This document contains no calculations or measurements, only machine-learned estimates of what each named method would give. Some random noise has been added.

Checked the ML-estimated HSE06 pair binding energy (neutral defects, energy cost of separating the pair) for the palladium-sodium pair (Pd_{i}–Na_{Ge}) in α-Ge and got 2.6 eV.
ML-estimated HSE06 E_bind for neutral pair from neutral constituents (energy cost of separating the pair) for a substitutional Bi dopant adjacent to a substitutional Li dopant (Bi_Ge–Li_Ge) in diamond-cubic germanium (Fd-3m): 2.1 eV.
We consider Hf at an interstitial site held at a vacancy with three In on neighbouring lattice sites in diamond-cubic germanium (Fd-3m), for which the ML-estimated HSE06 trap binding energy (last interstitial only, all species neutral, positive if trapped) is 2.16 eV.
If you need the binding energy (positive if they attract) (between neutral defects) for Li in an interstitial position adjacent to a substitutional Sr impurity (Li$_{\mathrm{i}}$–Sr$_{\mathrm{Ge}}$) in diamond-cubic Ge, ML-estimated HSE06 gives 2.1 eV.
Result for silicon-site sodium neighboring ruthenium in an interstitial position in zincblende Si₀.₅Ge₀.₅ (No. 216, an ordered alloy), ML-estimated HSE06 level, Eb for neutral defects (isolated defects minus complex): 2.46 eV.
Method: ML-estimated HSE06; property: total complex binding energy (summed formation energies of the neutral constituents minus that of the neutral cluster); structure: the SnAs3V cluster in diamond cubic Si (Fd-3m); value: 5.8 eV.
Note that the ML-estimated HSE06 binding energy (positive if they attract) (between neutral defects) for the Be<sub>Ge</sub>–C<sub>Ge</sub> pair in zinc-blende Si<sub>0.5</sub>Ge<sub>0.5</sub> (an ordered alloy) is -0.02 eV.
The ML-estimated HSE06 result for the binding energy (positive if they attract) (between neutral defects) of Ca on Ge's site next to interstitial Sc in zinc-blende SiGe (F-43m, an ordered alloy) is 2.7 eV.
The value we adopt for the ML-estimated HSE06 binding energy (positive if they attract) (between neutral defects) of the magnesium-silver pair (Mg_{Si}–Ag_{i}) in zinc-blende Si0.5Ge0.5 (chemically ordered alloy) is 2.1 eV.
[ML-estimated HSE06] The binding energy of the complex (> 0 is attractive) for neutral defects for the Be(Ge)-W(i) associate in zinc-blende SiGe (F-43m, no. 216, an ordered alloy) is about 1.8 eV.
We report the ML-estimated HSE06 trapping energy (energy released when the neutral cluster binds one more neutral interstitial) for Si containing the Ni_i defect attached to a vacant site bordered by two Ga in substitutional positions as 2.5 eV.
